A fitted model's guesses for known or invented materials (not calculations):

Calculations on bilayer SrCl(OH) with ML-r²SCAN+rVV10 (remark: this method failed a lab check) yield a work of separation W_sep of 0.42 J/m².

Calculations on bilayer HfNCl with ML-r²SCAN+rVV10 (remark: this method failed a lab check) yield a work of separation W_sep of 0.25 J/m².